{"formula": "monoclinic NiMn2Sb6", "sg": "C2/m", "xc": "ML-DFT (r2SCAN)", "B [GPa]": 52}
{"formula": "hexagonal Ni6HfGe6", "sg": "P6/mmm", "xc": "ML-DFT (r2SCAN)", "B [GPa]": 168}
{"formula": "orthorhombic InMnPO4", "sg": "Pna21", "xc": "ML-r2SCAN+U", "B [GPa]": 49}
{"formula": "orthorhombic In5Fe", "sg": "Cmmm", "xc": "ML-DFT (r2SCAN)", "B [GPa]": 51}
{"formula": "Ni6Mg2C", "sg": "P4/mmm", "xc": "ML-DFT (r2SCAN)", "B [GPa]": 168}
{"formula": "rhombohedral Au4IrNi2La", "sg": "R-3m", "xc": "ML-DFT (r2SCAN)", "B [GPa]": 132}
{"formula": "tetragonal Ru2LaAsP", "sg": "I4mm", "xc": "ML-DFT (r2SCAN)", "B [GPa]": 104}
{"formula": "ThTa", "sg": "Cmme", "xc": "ML-DFT (r2SCAN)", "B [GPa]": 92}
{"formula": "orthorhombic Pt2Hf3Sc", "sg": "Pmc21", "xc": "ML-DFT (r2SCAN)", "B [GPa]": 140}
{"formula": "cubic Sc20Ga9Si6Ni5", "sg": "Fm-3m", "xc": "ML-DFT (r2SCAN)", "B [GPa]": 95}
{"formula": "NdOs4Ge12", "sg": "Im-3", "xc": "ML-DFT (r2SCAN)", "B [GPa]": 143}
{"formula": "tetragonal NiTa4Si", "sg": "P4/mcc", "xc": "ML-DFT (r2SCAN)", "B [GPa]": 231}
{"formula": "orthorhombic RhCr2Si", "sg": "Immm", "xc": "ML-DFT (r2SCAN)", "B [GPa]": 153}
{"formula": "SrIrGa6", "sg": "P4/mmm", "xc": "ML-DFT (r2SCAN)", "B [GPa]": 81}
{"formula": "monoclinic Cu2Ti2Fe", "sg": "C2/m", "xc": "ML-DFT (r2SCAN)", "B [GPa]": 136}
{"formula": "LiCaThGaAu2", "sg": "P3m1", "xc": "ML-DFT (r2SCAN)", "B [GPa]": 64}
{"formula": "orthorhombic Pd2FeNb", "sg": "Pmmn", "xc": "ML-DFT (r2SCAN)", "B [GPa]": 193}
{"formula": "monoclinic Cu3La4Si", "sg": "Pm", "xc": "ML-DFT (r2SCAN)", "B [GPa]": 52}
{"formula": "BeHgSn2As4", "sg": "I-42m", "xc": "ML-r2SCAN+rVV10", "B [GPa]": 64}
{"formula": "monoclinic AlFe2Co3P6Pt6", "sg": "C2/m", "xc": "ML-DFT (r2SCAN)", "B [GPa]": 193}
{"formula": "tetragonal ZnIr4Ga4", "sg": "I4/mmm", "xc": "ML-DFT (r2SCAN)", "B [GPa]": 209}
{"formula": "La4Fe3CrO12", "sg": "P-1", "xc": "ML-r2SCAN+U", "B [GPa]": 179}
{"formula": "tetragonal Ta2Si3", "sg": "I4/mmm", "xc": "ML-DFT (r2SCAN)", "B [GPa]": 193}
{"formula": "Ho2MgSe4", "sg": "R-3m", "xc": "ML-r2SCAN+rVV10", "B [GPa]": 41}
{"formula": "BaSr12Y3", "sg": "P4/mmm", "xc": "ML-DFT (r2SCAN)", "B [GPa]": 15}
{"formula": "orthorhombic Ga3ZnPt2La2", "sg": "Cmmm", "xc": "ML-DFT (r2SCAN)", "B [GPa]": 95}
{"formula": "triclinic LaAg3Sb2O6", "sg": "P-1", "xc": "ML-DFT (r2SCAN)", "B [GPa]": 48}
{"formula": "hexagonal Al2Mg3Ti", "sg": "P63/mmc", "xc": "ML-DFT (r2SCAN)", "B [GPa]": 65}
{"formula": "rhombohedral HfBaSb2", "sg": "R-3m", "xc": "ML-r2SCAN+rVV10", "B [GPa]": 57}
{"formula": "LaMn2", "sg": "Fd-3m", "xc": "ML-DFT (r2SCAN)", "B [GPa]": 47}
{"formula": "orthorhombic Pt3PdNb2", "sg": "Pmm2", "xc": "ML-DFT (r2SCAN)", "B [GPa]": 249}
{"formula": "tetragonal MoSi", "sg": "P4/nmm", "xc": "ML-DFT (r2SCAN)", "B [GPa]": 235}